Formula; Space group; Method; Hole effective mass [m_0]
Cs3K2TmTl2Br10; C2; ML-r²SCAN+rVV10; 2.55
TiFeRuSi; P4/nmm; ML-DFT-r2SCAN; 0.37
Sr5(BO3)3Cl; C2221; ML-DFT-r2SCAN; 3.4
Ba₂Au₂OSe₂F₂; C2; ML-DFT-r2SCAN; 1.14
Ge3As2Se3; P-1; ML-r²SCAN+rVV10; 0.78
C₈H₁₅IFNO₄; P1̄; ML-r²SCAN+rVV10; 11.4
GaSbTe; Pbam; ML-DFT-r2SCAN; 0.52
Rb₃CaGd₉B₅O₂₂; P2₁2₁2₁; ML-DFT-r2SCAN; 12.2
Y₃InSe₆; Cmc2₁; ML-r²SCAN+rVV10; 0.78
CsNaTiS₃; C2/c; ML-r²SCAN+rVV10; 1.14
Ga₃Sb₃Mo₂S₈O₆; C2/c; ML-DFT-r2SCAN; 4.6
C₁₇H₁₈FeO; P1; ML-r²SCAN+rVV10; 27.7